calcium magnesium antimonide Ca3Mg3Sb4 (P-3m1, trigonal) by ML-r2SCAN meta-GGA (remark: without LO-TO splitting) -> top zone-centre optical mode 275 cm-1
ClI4Na5 (I4/mmm, tetragonal) by ML-r2SCAN+rVV10 (remark: without LO-TO splitting) -> top zone-centre optical mode 199 cm-1
Cu-Sn compound CuSn4 (C2/c, monoclinic) by ML-r2SCAN meta-GGA (remark: without LO-TO splitting) -> top zone-centre optical mode 176 cm-1
ClSbTe (R3m, rhombohedral) by ML-HSE06+D3 (remark: without LO-TO splitting) -> top zone-centre optical mode 210 cm-1
thallium platinum hydride Tl2PtH4 (P42/mnm, tetragonal) by ML-r2SCAN meta-GGA (remark: without LO-TO splitting) -> top zone-centre optical mode 2036 cm-1
FeHf3KNa2O18Si4Sr (P1, triclinic) by ML-r2SCAN+U (remark: without LO-TO splitting) -> top zone-centre optical mode 1067 cm-1
strontium niobium fluoride Sr3Nb6F20 (P3, trigonal) by ML-r2SCAN meta-GGA (remark: without LO-TO splitting) -> top zone-centre optical mode 591 cm-1
lithium zinc tin sulfide Li2ZnSnS4 (Pmn21, orthorhombic) by ML-r2SCAN meta-GGA (remark: without LO-TO splitting) -> top zone-centre optical mode 406 cm-1
niobium carbide Nb3C (Fm-3m, cubic) by ML-r2SCAN meta-GGA (remark: without LO-TO splitting) -> top zone-centre optical mode 528 cm-1
CdGeNa2O4 (P312, trigonal) by ML-r2SCAN meta-GGA (remark: without LO-TO splitting) -> top zone-centre optical mode 764 cm-1
lithium plutonium fluoride LiPu2F8 (C2/m, monoclinic) by ML-r2SCAN meta-GGA (remark: without LO-TO splitting) -> top zone-centre optical mode 500 cm-1
samarium gallium oxide Sm3Ga5O12 (P-62c, hexagonal) by ML-r2SCAN meta-GGA (remark: without LO-TO splitting) -> top zone-centre optical mode 750 cm-1
NiGeAsP (I212121) by ML-r2SCANh (remark: without LO-TO splitting) -> top zone-centre optical mode 372 cm-1
copper aluminum oxide Cu3AlO6 (Ia-3, cubic) by ML-r2SCAN meta-GGA (remark: without LO-TO splitting) -> top zone-centre optical mode 682 cm-1
calcium titanium oxide CaTiO3 (P-1, triclinic) by ML-r2SCANh (remark: without LO-TO splitting) -> top zone-centre optical mode 846 cm-1
indium gallium sulfide In3Ga5S12 (Ia-3d, cubic) by ML-r2SCAN meta-GGA (remark: without LO-TO splitting) -> top zone-centre optical mode 402 cm-1